1. Tl2SeCl6 [Fm-3m]: ML-r2SCAN+rVV10 effective mass of holes 2.14 m_0
2. AuCrO6Pa [P21/c]: ML-r2SCAN+U effective mass of holes 3.5 m_0